Machine-learning estimates, not calculations

Crystal  Method  Remark  Work of separation [J/m²]
film of rhombohedral Ti8C5(0001) on hexagonal magnesium(10-10)  ML-predicted r²SCAN+rVV10  -  3.01
film of cubic tantalum nitride (100) on monoclinic scandium niobate (010)  ML-predicted r²SCAN+rVV10  this method failed a lab check: work of separation  1.72
film of CaCu5-type YCo5(10-10) on B2 TbMg(110)  ML-predicted r²SCAN+rVV10  -  3.26
Pm-3m ScAl3(111) on Pnma GeSe(100)  ML-predicted r²SCAN+rVV10  this method failed a lab check: work of separation  0.93
film of orthorhombic dinickel germanide (001) on cubic LaNi2(100)  ML-predicted r²SCAN+rVV10  -  3.46
film of orthorhombic dimolybdenum carbide (010) on orthorhombic rhodium(III) oxide (010)  ML-predicted r²SCAN+rVV10  this method failed a lab check: work of separation  4.11
film of cubic MgPd(110) on tetragonal HgCdTe2(001) [zincblende (100)]  ML-predicted r²SCAN+rVV10  this method failed a lab check: work of separation  1.21
film of antifluorite dirhodium phosphide (100) on cubic MgPd(100)  ML-predicted r²SCAN+rVV10  -  3.31